| Crystal | Symmetry | Case | Theory | Remark | Result |
|---|---|---|---|---|---|
| Y₃Au₇Al₄ | C2/m, No. 12 | neutral Y vacancy, Y-rich regime | ML-r2SCAN meta-GGA | - | defect formation enthalpy ΔH_f 3.18 eV |
| YSi(010)/CuBSe₂(101) interface | - | - | ML-r2SCAN+rVV10 with HSE06 band edges | this method failed a lab check | Schottky barrier height for electrons 1.36 eV |
| WNi₄ on top of diamond(111) | - | - | ML-r2SCAN with HSE06 band edges | this method failed a lab check | Schottky barrier height for electrons 4.37 eV |
| LuCuSb | Pc | - | ML-r2SCAN meta-GGA | - | bulk resistivity at room temperature 34.8 micro-ohm cm |
| CdTcO₄Br | C2/m, No. 12 | Br_Cd + Cd_Br antisite pair, charge: 0 | ML-r2SCAN meta-GGA | - | total energy change on exchanging the positions of two nearby atoms 3.45 eV |
| non-crystalline SiAsSbS (atomic ratio Si:As:Sb:S = 3:6:9:82) | - | - | ML-r2SCAN+D3 | a learned potential made the glass | formation energy -0.04 eV atom⁻¹ |
| Rh(100)/monolayer GaS junction | - | - | ML-r2SCAN+rVV10 with HSE06 band edges | this method failed a lab check | Schottky barrier height for electrons 1.05 eV |
| Ga₄Si | I4̄, No. 82 | - | ML-r2SCAN meta-GGA | - | G 29.0 GPa |